Surrogate-model predictions

According to ML-r²SCAN+rVV10, a tetragonal Sr2Nb5O9 (001)/tetragonal LaOCl (001) stack (remark: this method failed a lab check: work of separation) has a work of separation of 0.9 J/m². According to ML-r²SCAN+rVV10, P63/mmc WB2(0001) on R-3c Ga2O3(10-11) (remark: this method failed a lab check: work of separation) has a work of separation of 3.5 J/m².